MgCaTiO4 (space group Imma); ML-r2SCAN+U; vibrational free energy (600 K) -31 meV/atom
CsCd5Cl11 (space group C2/m); ML-r2SCAN+rVV10; vibrational free energy (600 K) -199 meV/atom
bismuth manganese oxide (Bi2Mn2O7) (space group Fd-3m); ML-r2SCAN+U; vibrational free energy (600 K) -64 meV/atom
technetium zinc oxide (Tc3ZnO6) (space group P-1); ML-r2SCAN; vibrational free energy (600 K) -37 meV/atom
CK3O8V (space group Cm); ML-r2SCAN; vibrational free energy (600 K) -56 meV/atom
As2B2H11Li (space group P21/c); ML-r2SCAN+rVV10; vibrational free energy (600 K) 109 meV/atom
NaCuHfS3 (space group Cmcm); ML-r2SCAN; vibrational free energy (600 K) -148 meV/atom
Al5As3S3 (space group Pmm2); ML-r2SCAN; vibrational free energy (600 K) -96 meV/atom
Sm2O2Se (space group P-3m1); ML-r2SCAN; vibrational free energy (600 K) -109 meV/atom
Ca2Hf7O16 (space group R-3); ML-r2SCAN; vibrational free energy (600 K) -49 meV/atom
CsGe7P15 (space group R3); ML-r2SCAN; vibrational free energy (600 K) -105 meV/atom
Gd7BiO12 (space group I212121); ML-r2SCAN; vibrational free energy (600 K) -90 meV/atom
barium lanthanum tantalum oxide (Ba2LaTaO6) (space group R-3); ML-r2SCAN; vibrational free energy (600 K) -115 meV/atom
strontium aluminum nitride (Sr3Al3N5) (space group P-1); ML-r2SCAN; vibrational free energy (600 K) -42 meV/atom
cesium gallium chloride (Cs3Ga2Cl9) (space group R-3c); ML-r2SCAN+rVV10; vibrational free energy (600 K) -194 meV/atom
barium plutonium titanium oxide (BaPuTiO6) (space group I-4); ML-r2SCAN+U; vibrational free energy (600 K) -75 meV/atom
ordered Mg0.75Zn0.25O (space group P-43m); ML-r2SCAN; vibrational free energy (600 K) -25 meV/atom
AgZnGaSe3 (space group Cm); ML-r2SCAN+rVV10; vibrational free energy (600 K) -193 meV/atom
CPTi2 (space group P312); ML-r2SCAN; vibrational free energy (600 K) -35 meV/atom
GaAlP2 (space group P-4m2); ML-r2SCAN; vibrational free energy (600 K) -79 meV/atom
Rb3GdSi2O7 (space group P63/mcm); ML-r2SCAN; vibrational free energy (600 K) -77 meV/atom
N3Ni3P (space group Cmcm); ML-r2SCAN; vibrational free energy (600 K) -32 meV/atom
Zn5Te4S (space group P-1); ML-r2SCAN+rVV10; vibrational free energy (600 K) -191 meV/atom
cadmium gold fluoride (CdAuF5) (space group P-1); ML-r2SCAN; vibrational free energy (600 K) -121 meV/atom